# Predictions of a model fitted to DFT for possibly hypothetical materials (not first-principles results)

## Ca2LaAgSe4 (P2/m, No. 10)
ML-r²SCAN+rVV10 results
electron effective mass m*: 0.52 m_0

## C20H16F8Br4O4 (P-1, No. 2)
ML-r²SCAN+rVV10 results
electron effective mass m*: 4.6 m_0

## Ag2SiSeS2 (Imm2, No. 44)
ML-r²SCAN+rVV10 results
electron effective mass m*: 0.202 m_0

## Sr3Sm3TaSi2O14 (P-1, No. 2)
ML-r2SCAN meta-GGA results
electron effective mass m*: 3.6 m_0

## LiBaCoF6 (P3, No. 143)
ML-r²SCAN+U results
electron effective mass m*: 48 m_0

## PbU2Se5 (P21/c)
ML-r2SCAN meta-GGA results
electron effective mass m*: 11.6 m_0

## C16H22Bi2O5 (P1, No. 1)
ML-r²SCAN+rVV10 results
electron effective mass m*: 3.9 m_0

## KFeSnPb2F12 (P-1, No. 2)
ML-r2SCAN meta-GGA results
electron effective mass m*: 32 m_0